formula, method, remark, estimated Tauc optical gap [eV]
a-La0.77Lu0.23O0.56N0.63, ML-r2SCAN with HSE06's shift, a learned potential made the glass; this method failed a lab check, 2.65
a-Ag45As28W17Te10, ML-r2SCAN with HSE06's shift, a learned potential made the glass; this method failed a lab check, 1.29
amorphous Sb oxynitride with 35% N, ML-r2SCAN with HSE06's shift, a learned potential made the glass; this method failed a lab check, 2.68
"a-HfO2-SiO2-Lu2O3-Al2O3 (23.1 mol% SiO2, 7.1 mol% Lu2O3 and 2.7 mol% Al2O3, balance HfO2)", ML-r2SCAN with HSE06's shift, a learned potential made the glass; this method failed a lab check, 5.71
a-Al0.37Ge0.33Pb0.3O0.87N0.43, ML-r2SCAN with HSE06's shift, a learned potential made the glass; this method failed a lab check, 3.33
amorphous Hf52Si48 oxynitride with 42% N, ML-r2SCAN with HSE06's shift, a learned potential made the glass; this method failed a lab check, 3.94
amorphous Ti74La26 oxide, ML-r2SCAN with HSE06's shift, a learned potential made the glass; this method failed a lab check, 4.23
a-W47As31Sb15Ge7, ML-r2SCAN with HSE06's shift, a learned potential made the glass; this method failed a lab check, 1.92
a-Se72As20Ge8, ML-r2SCAN with HSE06's shift, a learned potential made the glass; this method failed a lab check, 1.65
"a-ZnO-HfO2 (49 mol% HfO2, balance ZnO)", ML-r2SCAN with HSE06's shift, a learned potential made the glass; this method failed a lab check, 4.28
a-S81As12Se7, ML-r2SCAN with HSE06's shift, a learned potential made the glass; this method failed a lab check, 2.21
a-Se78Zr15Te7, ML-r2SCAN with HSE06's shift, a learned potential made the glass; this method failed a lab check, 1.28
amorphous Si67In33 oxide, ML-r2SCAN with HSE06's shift, a learned potential made the glass; this method failed a lab check, 4.14
amorphous Nb2O5-doped HfO2 (22 mol% Nb2O5), ML-r2SCAN with HSE06's shift, a learned potential made the glass; this method failed a lab check, 4.33
amorphous Al61Co30Si9 oxide, ML-r2SCAN with HSE06's shift, a learned potential made the glass; this method failed a lab check, 4.26
"a-Ta2O5-HfO2-B2O3-Sc2O3 (28 mol% Ta2O5, 18.9 mol% B2O3 and 4.5 mol% Sc2O3, balance HfO2)", ML-r2SCAN with HSE06's shift, a learned potential made the glass; this method failed a lab check, 4.97
amorphous Zr58Ta36Co6 oxide, ML-r2SCAN with HSE06's shift, a learned potential made the glass; this method failed a lab check, 4.74
a-Ge37Si34Te29, ML-r2SCAN with HSE06's shift, a learned potential made the glass; this method failed a lab check, 0.62
a-Zr0.72Hf0.17Al0.11O0.97N0.65, ML-r2SCAN with HSE06's shift, a learned potential made the glass; this method failed a lab check, 3.26
a-S44Sb28Te24Ge4, ML-r2SCAN with HSE06's shift, a learned potential made the glass; this method failed a lab check, 1.09
a-Se51Ge37Sb12, ML-r2SCAN with HSE06's shift, a learned potential made the glass; this method failed a lab check, 0.90
amorphous Nb2O5-doped SnO2 (17 mol% Nb2O5), ML-r2SCAN with HSE06's shift, a learned potential made the glass; this method failed a lab check, 3.39
a-Te49Zr35Ag16, ML-r2SCAN with HSE06's shift, a learned potential made the glass; this method failed a lab check, 1.53
a-Te41Se24P20In15, ML-r2SCAN with HSE06's shift, a learned potential made the glass; this method failed a lab check, 0.88